ML estimates for possibly hypothetical materials (not simulated directly):

We ran ML-r2SCAN on Fr3IrH6 [Fm-3m] and found that its electron effective mass m* is 0.53 m_0. We ran ML-r2SCAN on monoclinic Au₃Co₁₂Eu₂Ti₁₅Zn₄ [C2, #5] and found that its ħω_p is 1.64 eV. We ran ML-r²SCAN+rVV10 on Sb(0001)/1L-WSSe (S side down) and found that its unrelaxed work of separation W_sep is 0.25 J m-2. When triclinic Cd₇CrHg₈O₈Te₈ [P1, #1] is calculated with ML-r²SCAN+rVV10, the estimated energy gap is 0.00 eV. When Co substituting for Cu in rhombohedral B₂Cu₆MnO₈ [R3̄c, #167] is calculated with ML-r²SCAN with HSE06 band edges (remark: further charges may be stable), the (0/-) defect level above the top of the valence band is 2.49 eV. We ran ML-r²SCAN+rVV10 on melt-quenched amorphous Si₀.₄₇N₀.₂₉H₀.₂₄ (2.288 g/cc) (remark: a learned potential made the glass) and found that its formation energy is -0.45 eV/atom. We ran ML-r2SCAN on orthorhombic CFe₂GeLa [Cmcm, #63] and found that its E_form is -0.27 eV/atom. We ran ML-r²SCAN with HSE06 band edges on a film of ScH₂ on InGaAs₂(001) (remark: this method failed a lab check) and found that its Schottky barrier height for electrons is -0.25 eV. When the junction between In₀.₆₂₅Al₀.₃₇₅As₀.₇₅P₀.₂₅ and AlSb, (001) orientation, at the in-plane lattice constant of InP is calculated with ML-HSE06 + spin-orbit coupling (remark: this method failed a lab check), the ΔE_c (AlSb relative to In₀.₆₂₅Al₀.₃₇₅As₀.₇₅P₀.₂₅) is 0.43 eV. We ran ML-r2SCAN on KLaMgTeO6 [I-4] (temperature: 300) and found that its κ_L (avg., isotopically pure, 300 K, r2SCAN-BTE) is 3.6 W/m·K. When the (013) face of orthorhombic La₃S [Pnma, #62] is calculated with ML-r2SCAN, the E_vac − E_F is 2.77 eV. When Al vacancy in PbAlSbO6 [P-31c] is calculated with ML-HSE06 (remark: further charges may be stable), the (+/0) defect level above the top of the valence band is 1.53 eV.